| formula | symmetry | case | theory | result |
|---|---|---|---|---|
| lutetium gallium oxide (LuGa$_{3}$O$_{6}$) | #2 | absolute temperature 300 K | ML-r²SCAN | frequency below which heat is carried (50%) 57.0 cm-1 |
| Sc$_{3}$Al$_{3}$In$_{10}$Bi$_{6}$P$_{6}$ | #99 | - | ML-r2SCAN+rVV10 | lowest plasmon 14.4 eV |
| KOsAt$_{6}$ | #148 | - | ML-r2SCAN+rVV10 shifted to the HSE06 gap | refractive index at 589 nm (across c) 2.59 |
| LaHgClO$_{6}$ | #149 | - | ML-r2SCAN shifted to the HSE06 gap | refractive index at 589 nm (across c) 2.02 |